Within ML-HSE06, TaZnNiAl (F4̄3m, No. 216) is found to have a predicted band gap of 0.0 eV.

Within ML-HSE06, Ga2S5 (I4/m) is found to have a predicted band gap of 2.8 eV.

Within ML-DD-RSH-CAM with spin-orbit coupling, KMgInSe₃ (Cmcm, No. 63) is found to have a predicted band gap of 2.7 eV.

Within ML-HSE06, PoVSe₂ (P4̄m2, No. 115) is found to have a predicted band gap of 0.0 eV.

Within ML-GW (G0W0@r2SCAN), CaMgP₈ (P1̄, No. 2) is found to have a predicted band gap of 1.4 eV.

Within ML-HSE06, Na₇Ti₁₆O₃₂ (Pm, No. 6) is found to have a predicted band gap of 0.9 eV.

Within ML-HSE06, Y₂BaN (I4₁/amd, No. 141) is found to have a predicted band gap of 0.0 eV.

Tl₃ThBr₇ (Cm, No. 8) was studied in ML-HSE06, where its predicted band gap equals 4.1 eV.

RbAgZrTe₃ (P2₁/m, No. 11) was studied in ML-HSE06, where its predicted band gap equals 0.7 eV.

Fe₄Al₄Ge (P6̄m2, No. 187) was studied in ML-HSE06, where its predicted band gap equals 0.0 eV.

SrCaSn₂As₂P₂ (P1, No. 1) was studied in ML-HSE06, where its predicted band gap equals 1.1 eV.

BaLuHO₂ (P3₁, No. 144) was studied in ML-HSE06, where its predicted band gap equals 4.9 eV.

Cs₂AlP₃O₁₀ (P2₁/c, No. 14) was studied in ML-HSE06, where its predicted band gap equals 7.0 eV.

FeAgCu₂ (R3m, No. 160) was studied in ML-HSE06, where its predicted band gap equals 0.0 eV.

Within ML-HSE06, Ag₆OsRu₂S₉ (P2₁/c, No. 14) is found to have a predicted band gap of 0.6 eV.

Within ML-HSE06, ZnSCl₂ (C2, No. 5) is found to have a predicted band gap of 4.0 eV.

CaSrZn2O2Se2 (P3m1) was studied in ML-GW (G0W0@r2SCAN), where its predicted band gap equals 3.8 eV.

Ba3LuB9O18 (P63/m) was studied in ML-HSE06, where its predicted band gap equals 7.0 eV.

GeBAsO6 (Cc) was studied in ML-HSE06, where its predicted band gap equals 5.7 eV.

Within ML-HSEsol, Be₂TeSe (R3m, No. 160) is found to have a predicted band gap of 2.5 eV.

Cs7NaMo4I24 (Cm) was studied in ML-HSEsol, where its predicted band gap equals 0.7 eV.

Within ML-PBE0, LaHfTaO₆ (P312, No. 149) is found to have a predicted band gap of 6.8 eV.

Within ML-HSE06, Ta₂Ni₂RuRh (C2/m, No. 12) is found to have a predicted band gap of 0.0 eV.

Within ML-HSE06, Li3SmAt6 (C2/m) (remark: 4f levels left out) is found to have a predicted band gap of 3.4 eV.